Surrogate-model predictions

estimated r2SCAN+rVV10 run on Mg(0001)/Na2O(111) stack (remark: this method failed a lab check: a work of adhesion's change between two substrates) finished: separation work = 0.28 J m-2